Values estimated by a neural network for known or invented materials:

According to ML-r2SCAN, Ca3YAl8 in R3m, no. 160 has a plasma energy in r2SCAN of 4.64 eV.
According to ML-r2SCAN, RhFeTeAl in P4mm has a plasma frequency of 2.51 eV.
According to ML-r2SCAN, Zr4N3 in Pm-3m, no. 221 has a plasma frequency of 4.86 eV.
At the ML-r2SCAN level, Y23MgFeSi7 in P1, no. 1 shows a plasma frequency of 0.96 eV.
At the ML-r²SCAN+rVV10 level, Sc2BiSb in I41/amd, no. 141 shows a plasma frequency of 2.35 eV.
At the ML-r2SCAN level, ZrNbGa4 in Pmc21, no. 26 shows a plasma frequency of 3.39 eV.
According to ML-r2SCAN, La2Ga2Al3 in C2/m, no. 12 has a plasma frequency of 3.47 eV.
According to ML-r2SCAN, Ta6Mo5V in Immm has a plasma frequency of 4.45 eV.
According to ML-r2SCAN, Ca5Ga4Dy in P4/mmm, no. 123 has a plasma frequency of 4.96 eV.
According to ML-r2SCAN, ordered Al0.8In0.2Au in P4/mmm, no. 123 has a plasma frequency of 7.24 eV.
According to ML-r2SCAN, Ca3YNb2As6 in C2/m has a plasma frequency of 2.45 eV.
According to ML-r2SCAN, CrZrTi2S6 in R3, no. 146 has a plasma frequency of 1.04 eV.
At the ML-r2SCAN level, MgZn2 in P6/mmm, no. 191 shows a plasma frequency of 8.10 eV.
At the ML-r2SCAN level, NbRu3Ga4 in Im-3m, no. 229 shows a plasma frequency of 5.20 eV.
According to ML-r2SCAN, PtMg in P213, no. 198 has a plasma frequency of 3.98 eV.
At the ML-r2SCAN level, YPt2Ag3 in P4/mmm, no. 123 shows a plasma frequency of 4.81 eV.
At the ML-r2SCAN level, Sr2Sn12Si7 in P-3, no. 147 shows a plasma frequency of 2.07 eV.
At the ML-r2SCAN level, LaPd3Ga4 in P4/mmm shows a plasma frequency of 5.70 eV.
At the ML-r2SCAN level, Ca2Pd2Ga in Cmm2, no. 35 shows a plasma frequency of 3.35 eV.
According to ML-r2SCAN, Zr2TiBi in I4/mcm has a plasma frequency of 2.14 eV.
At the ML-r2SCAN level, PuZrCrNi2Pd6 in C2 shows a plasma frequency of 2.25 eV.
According to ML-r2SCAN, AlRuCuIn in P4mm has a plasma frequency of 5.30 eV.
At the ML-r2SCAN level, Pd8AsY2 in C2/m shows a plasma frequency of 3.47 eV.
At the ML-r2SCAN level, AgAu4Bi in F-43m, no. 216 shows a plasma frequency of 3.97 eV.
At the ML-r2SCAN level, Hf3Mg2Sc6Ga4Cu2 in Pmc21, no. 26 shows a plasma frequency of 1.92 eV.
According to ML-r2SCAN, TmLu3Al8 in Pmmm has a plasma frequency of 4.73 eV.
According to ML-r2SCAN, Cu2Rh4AlSn in R-3m, no. 166 has a plasma frequency of 4.82 eV.
According to ML-r2SCAN, Mn5Pd6Al in Immm has a plasma frequency of 2.89 eV.
At the ML-r2SCAN level, MgPd6P in P-6m2, no. 187 shows a plasma frequency of 3.68 eV.
According to ML-r2SCAN, PdPt2Cu in P4/mmm, no. 123 has a plasma frequency of 6.86 eV.
According to ML-r2SCAN, Al12Cr3Ni48Mo in P4/mmm, no. 123 has a plasma frequency of 2.17 eV.
According to ML-r2SCAN, TiVCoHg in P4/nmm, no. 129 has a plasma frequency of 3.11 eV.